Estimates, from a fitted model

# ML-estimated band gap [electron-volts]; ML-estimated melting point [kelvins]
AsOF3 [P1] 6.21 350
PdB2(ON)2 2.21 1200
niobium zinc silver oxide (NbZn2Ag3O6) 2.58 1400
Al0.26In0.74As0.62Sb0.38 0.66 1100
P2Cu3Bi4O14 2.26 1300
Eu(AsSe2)2 1.31 900
chromium silver telluride (CrAgTe2) 0.04 1100
NbS2.7Se0.3 0.97 1300
Rb2TiTeO6 3.08 1500
Ge0.8Ti0.2O2 3.77 1400
KAl6Hg3BS14 3.01 1200
LiBi9PbO15 2.91 1100
Bi0.2Ga1.8Se2.73S0.27 2.01 1200
K3Na0.92Ag0.08MnCl6 4.85 780
Al4ZnAs4S 2.20 1800
Rb3GePS7 [P-1] 2.83 880
Tl3H3WSe6S2 1.60 620
HfS1.92Te0.08 1.57 1800
SmBSe3 1.93 1300
Ge(SO3)2 5.79 640
Cd3OS2 [P6_3mc] 2.04 1500
Ge5Bi2Te10 0.31 780
bismuth zirconium titanium oxide (Bi12Zr0.64Ti0.36O20) 3.14 1200
Cd2TeN2F2 2.77 900